Estimates, from a fitted model

# ML-estimated direct band-gap energy [eV]; ML-estimated formation energy [eV/atom]
TbMnSe3 (Pnma): 0.86, -1.42
Ba2Ag2ZrS5: 1.68, -1.59
CdHoCuTe3: 1.28, -0.82
Gd2Nb2O7 (Fd-3m, no. 227): 1.86, -3.32
Ag2Al2SeS3: 3.10, -0.87
SbTeFe: 0.47, -0.17
La5Al4GaP10: 1.40, -1.21
La1.65Bi0.35S3: 1.99, -2.05
Na9Er3Al2Cl24: 6.72, -2.24
Si1.5Ge1.5N4: 5.30, -0.76
SrFeGeTe4: 0.62, -0.65
Cs2AgBiBr2.42I3.58: 2.20, -1.09
Ag2SiS3: 2.91, -0.49
Ba0.01Pb0.99O1.968: 0.96, -0.96
ZnTeSe4: 1.68, -0.26
Rb2Sr3Dy2O7: 5.32, -3.05
CsSr0.98Yb0.02Cl2.21Br0.79: 6.68, -2.59
Eu2H3Br: 2.04, -1.17
BaHoCuS3: 2.48, -1.95
Al3P3Ir: 1.58, -0.79
NiGa2Te4: 0.65, -0.40
N2TeSeOBr2: 2.37, -0.11
BaFe1.73Be0.06Se3: 0.74, -1.08
Ge0.92La0.08S: 1.62, -0.50
SmTaTe4: 0.45, -0.87
PbIn6Se10: 1.82, -0.61
Li2Mo3SeO13 (P21/c, no. 14): 3.80, -1.79
Sn0.93Li0.07O: 2.40, -1.50
H2C3SPb: 2.23, 0.16
SiS0.39Se0.61: 1.89, -0.46
Sr0.75Ba0.25H2N2O5: 4.94, -1.04